Output of a DFT surrogate for real and hypothetical materials.

ML-DFT-r2SCAN predicts that a (21-31)-oriented Hf<sub>2</sub>YW<sub>3</sub> surface (space group R-3m) has an electron work function of 3.24 eV.
ML-r2SCAN+rVV10 gives a (111)-oriented SrRh<sub>3</sub>O surface (space group Pm-3m) an electron work function of 3.83 eV.
ML-r2SCAN+rVV10 gives the (211) surface of LiIn2GeSb (space group I212121) an electron work function of 4.25 eV.
ML-DFT-r2SCAN gives a (021)-oriented Y<sub>3</sub>Ge surface (space group Pnma) an electron work function of 3.16 eV.
ML-DFT-r2SCAN gives a (0001)-oriented NaPtGa<sub>2</sub> surface (space group R-3m) an electron work function of 1.94 eV.
ML-DFT-r2SCAN predicts that the (001) surface of Hf2MoSn (space group P4/mmm) has an electron work function of 4.48 eV.
ML-DFT-r2SCAN predicts that a (210)-oriented Ti<sub>3</sub>MoN<sub>4</sub> surface (space group P4/mmm) has an electron work function of 3.14 eV.
ML-DFT-PBEsol gives a (110)-oriented La<sub>4</sub>O surface (space group Cmce) an electron work function of 2.83 eV.
ML-DFT-r2SCAN gives a (110)-oriented HgLu<sub>2</sub>O<sub>2</sub> surface (space group I4/mmm) an electron work function of 3.14 eV.
ML-DFT-r2SCAN predicts that a (010)-oriented MoCr<sub>2</sub>Ga<sub>8</sub> surface (space group C2/m) has an electron work function of 4.41 eV.
ML-DFT-r2SCAN predicts that the (010) surface of NaIr (space group Cmcm) has an electron work function of 2.22 eV.
ML-DFT-r2SCAN gives the (001) surface of Y2FeOs3Si4 (space group P-4m2) an electron work function of 2.73 eV.